Neither calculated nor measured, every value below is a machine-learned model's estimate of what the named method would find. Some random noise has been added.

The ML-estimated HSE06 hybrid DFT number for the full dissociation energy (cost of separating the cluster into a vacancy and individual dopants, all neutral) of the vacancy-dopant cluster Se2TeV in diamond-cubic Ge (Fd-3m) is 6.8 eV.
Turning to a Fe–Ru defect pair (Fe$_{Ge}$–Ru$_{i}$) in zinc-blende GeSi (F-43m, ordered alloy phase), the ML-estimated HSE06 hybrid DFT binding energy (positive if they attract) (between neutral defects) amounts to 2.0 eV.
Note that the ML-estimated HSE06 hybrid DFT Eb (neutral pair from neutral constituents, positive means attraction) for Br at the Si position paired with Mg at the Si position (Br_{Si}–Mg_{Si}) in zincblende SiGe (an ordered alloy) is 1.4 eV.
ML-estimated HSE06 hybrid DFT binding energy (positive if they attract) (between neutral defects) for substitutional H complexed with substitutional Bi in diamond-cubic germanium (Fd-3m): 1.76 eV.
If ML-estimated HSE06 hybrid DFT is used for Pt on Ge's site next to interstitial Ag in zinc-blende SiGe (F-43m, an ordered alloy), the resulting binding energy (positive if they attract) (between neutral defects) is 1.8 eV.
For a defect pair of a ruthenium atom occupying a germanium lattice site and an yttrium atom occupying a silicon lattice site in zinc blende Si0.5Ge0.5 (an ordered alloy), the ML-estimated HSE06 hybrid DFT binding energy for neutral defects (isolated defects minus complex) is 2.00 eV.
Our ML-estimated HSE06 hybrid DFT estimate of the sequential binding energy (energy with which the preformed neutral cluster holds one further neutral interstitial) for the defect in diamond-cubic Ge (Fd-3m) made by adding an extra Mo atom between lattice sites to the dopant-decorated vacancy Si4V is about 4.1 eV.
ML-estimated HSE06 hybrid DFT predicts the pairing energy for neutral defects (isolated defects minus complex) for a substitutional Cl dopant paired with C at an interstitial site (Cl$_\text{Ge}$–C$_\text{i}$) in α-Ge to be 2.4 eV.
For the complex formed when the Cu_i defect joins a monovacancy with one As substituted in its first shell in diamond-cubic germanium, the ML-estimated HSE06 hybrid DFT capture energy (drop in energy on adding one neutral interstitial to the neutral cluster) is about 3.7 eV.
[ML-estimated HSE06 hybrid DFT] The binding energy E$_{b}$ (energy released on pairing) for neutral pair from neutral constituents for interstitial W adjacent to a Pt-for-Ge substitution in zinc-blende SiGe (F$\bar{4}$3m, an ordered alloy) is 1.6 eV.
System: a complex of an Al atom occupying a Ge lattice site and a P atom occupying a Si lattice site in zinc-blende SiGe (ordered mixed crystal); functional: ML-estimated HSE06 hybrid DFT; pair binding energy for neutral pair from neutral constituents (positive if bound): 1.72 eV.
[ML-estimated HSE06 hybrid DFT] The binding energy (positive if they attract) (between neutral defects) for a complex of a F substitutional on Ge and interstitial Co in zinc blende Si0.5Ge0.5 (an ordered alloy) is 2.8 eV.
What does ML-estimated HSE06 hybrid DFT give for the binding energy of the complex (neutral defects, positive if bound) of the (B_i–Na_i) defect complex in α-Ge? 1.1 eV.
For the Pd-S pair (Pdᵢ–Sᵢ) in diamond-cubic germanium, ML-estimated HSE06 hybrid DFT gives the E_bind (neutral defects, positive if bound) as 0.9 eV.
The ML-estimated HSE06 hybrid DFT number for the sequential binding energy (energy with which the preformed neutral cluster holds one further neutral interstitial) of interstitial Co held at a monovacancy with three C substituted in its first shell in Si is about 2.1 eV.
Based on ML-estimated HSE06 hybrid DFT, the E_bind for neutral pair from neutral constituents (positive if bound) for Sb on Ge's site next to Sr on Ge's site in diamond-cubic Ge (Fd-3m) is estimated at 1.5 eV.
Property: sequential binding energy (energy with which the preformed neutral cluster holds one further neutral interstitial); system: an extra Fe atom between lattice sites added to the Zn4V cluster in diamond cubic Si (Fd-3m); ML-estimated HSE06 hybrid DFT value: 2.0 eV.
In the ML-estimated HSE06 hybrid DFT description of Ge-site La paired with a N interstitial in zinc-blende SiGe (F-43m, ordered arrangement of the alloy atoms), the binding energy (neutral pair from neutral constituents, positive if bound) is about 2.71 eV.
